Machine-learning estimates, not calculations

With ML-estimated r2SCAN+rVV10, we obtain for CuAu3 (100) [Pm-3m]/HfO2 (001) [P4_2/nmc] (remark: this method failed a lab check: work of separation) a work of separation W_sep of 0.94 J/m².